At the ML-r2SCAN+rVV10 level, amorphous Ga36As31Al19Zn14 oxide (remark: a learned potential made the glass) shows a density of 4.54 g/cm³.
At the ML-r2SCAN+rVV10 level, amorphous Hf80Co20 oxide (remark: a learned potential made the glass) shows a density of 9.01 g/cm³.
At the ML-r2SCAN+rVV10 level, glassy Ge62S23Te15 (remark: a learned potential made the glass) shows a density of 4.68 g/cm³.
At the ML-r2SCAN+rVV10 level, glassy ZnO–In2O3–Ga2O3–Al2O3 (59.2 mol% ZnO, 29.6 mol% In2O3, 8.5 mol% Ga2O3, 2.8 mol% Al2O3) (remark: a learned potential made the glass) shows a density of 6.08 g/cm³.
According to ML-r2SCAN+rVV10, glassy SiAlOxNy (Si:Al = 96:4, O:N = 72:28) (remark: a learned potential made the glass) has a density of 2.52 g/cm³.
According to ML-r²SCAN, melt-quenched amorphous Fe63B26Ni11 (remark: a learned potential made the glass) has a density of 7.37 g/cm³.
At the ML-r2SCAN+rVV10 level, amorphous Ga oxynitride with 51% N (remark: a learned potential made the glass) shows a density of 5.31 g/cm³.
At the ML-r2SCAN+rVV10 level, amorphous Al70Si25Hf5 oxynitride with 30% N (remark: a learned potential made the glass) shows a density of 3.47 g/cm³.
According to ML-r2SCAN+rVV10, glassy ZnO–In2O3–Al2O3 (72.6 mol% ZnO, 14.6 mol% In2O3, 12.7 mol% Al2O3) (remark: a learned potential made the glass) has a density of 5.40 g/cm³.
At the ML-r2SCAN+rVV10 level, amorphous P92Bi8 oxide (remark: a learned potential made the glass) shows a density of 2.99 g/cm³.
According to ML-r2SCAN+rVV10, glassy SiO2–CaO–B2O3 (74.9 mol% SiO2, 18.2 mol% CaO, 7 mol% B2O3) (remark: a learned potential made the glass) has a density of 2.38 g/cm³.
At the ML-r2SCAN+rVV10 level, glassy In2O3–SnO2–ZrO2 (25 mol% In2O3, 42.5 mol% SnO2, 32.5 mol% ZrO2) (remark: a learned potential made the glass) shows a density of 6.37 g/cm³.